Estimates for ideal, clean interfaces

* Al(100) (Fm-3m) on top of Ag2ZnSnS4(110) (I-42m): ML-predicted r2SCAN+rVV10 (remark: this method failed a lab check: work of separation) work of separation 1.25 J/m²
* Li(110)–polar orthorhombic hafnia-type HfO2(210) interface: ML-predicted r2SCAN+rVV10 (remark: this method failed a lab check: a work of adhesion's change between two substrates) work of separation 1.55 J/m²
* TaGe2(0001) (P6222) on top of AcH2(111) (Fm-3m): ML-predicted r2SCAN+rVV10 work of separation 2.05 J/m²
* CsF(100) (Fm-3m) on top of AlSb(100) (F-43m): ML-predicted r2SCAN+rVV10 work of separation 0.77 J/m²
* PrCd(110) (Pm-3m) on top of CaGeN2(110) (I-42d): ML-predicted r2SCAN+rVV10 (remark: this method failed a lab check: work of separation) work of separation 2.09 J/m²
* R-3m Bi(0001) on Pm-3m ZrRh3(100): ML-predicted r2SCAN+rVV10 work of separation 2.41 J/m²
* P63/mmc Tc(10-11) on I-42d CuAlS2(101): ML-predicted r2SCAN+rVV10 (remark: this method failed a lab check: work of separation) work of separation 2.3 J/m²
* W(100) (Im-3m) on top of Hf2Si(001) (I4/mcm): ML-predicted r2SCAN+rVV10 work of separation 6.03 J/m²
* NiGe(101) (Pnma) on top of PtGe(001) (Pnma): ML-predicted r2SCAN+rVV10 work of separation 2.27 J/m²
* NiB(111) (Cmcm) on top of Au(110) (Fm-3m): ML-predicted r2SCAN+rVV10 work of separation 2.54 J/m²
* Mg(0001) (P63/mmc) on top of WSe2(0001) (P63/mmc): ML-predicted r2SCAN+rVV10 (remark: this method failed a lab check: work of separation) work of separation 0.33 J/m²
* ZrTe(10-10) (P-6m2) on top of CuInTe2(110) (I-42d): ML-predicted r2SCAN+rVV10 (remark: this method failed a lab check: work of separation) work of separation 0.24 J/m²
* Nb6C5(11-1) (C2/m) on top of Al(111) (Fm-3m): ML-predicted r2SCAN+rVV10 work of separation 3.07 J/m²
* TiN(100) (Fm-3m) on top of HoHg(100) (Pm-3m): ML-predicted r2SCAN+rVV10 work of separation 2.11 J/m²
* WN(0001) (P-6m2) on top of Zr2InN(0001) (P63/mmc): ML-predicted r2SCAN+rVV10 work of separation 5.82 J/m²
* HoRh(110) (Pm-3m) on top of Pt2Si3(0001) (P63/mmc): ML-predicted r2SCAN+rVV10 work of separation 3.25 J/m²
* HfTe5(021) (Cmcm) on top of HgCdTe2(100) (P-4m2) [zincblende (110)]: ML-predicted r2SCAN+rVV10 (remark: this method failed a lab check: work of separation) work of separation 0.21 J/m²
* ZrTe3(001) (P21/m) on top of Ta(100) (Im-3m): ML-predicted r2SCAN+rVV10 work of separation 2.6 J/m²
* I-42m Cu2ZnSiTe4(001) on Pm-3m BaSnO3(110): ML-predicted r2SCAN+rVV10 work of separation 0.81 J/m²
* NbP(001) (I41md) on top of Ca2Ge(100) (Pnma): ML-predicted r2SCAN+rVV10 (remark: this method failed a lab check: work of separation) work of separation 1.88 J/m²
* Mo(110) (Im-3m) on top of Zn2V2O7(111) (C2/m): ML-predicted r2SCAN+rVV10 (remark: this method failed a lab check: work of separation) work of separation 2.63 J/m²
* NbSi2(0001) (P6222) on top of Ru(0001) (P63/mmc): ML-predicted r2SCAN+rVV10 work of separation 5.4 J/m²
* Im-3m Ta(110) on R-3m KSmS2(10-14): ML-predicted r2SCAN+rVV10 (remark: this method failed a lab check: work of separation) work of separation 1.6 J/m²
* YSi2(10-11) (P6/mmm) on top of PdSi(101) (Pnma): ML-predicted r2SCAN+rVV10 work of separation 1.91 J/m²